amorphous Zr94Sc6 oxide by ML-r2SCAN with HSE06's shift (remark: a learned potential made the glass; this method failed a lab check) => estimated band gap energy by the Tauc method 5.1 eV
amorphous Ta64Mo19W17 oxide by ML-r2SCAN with HSE06's shift (remark: a learned potential made the glass; this method failed a lab check) => estimated band gap energy by the Tauc method 4.1 eV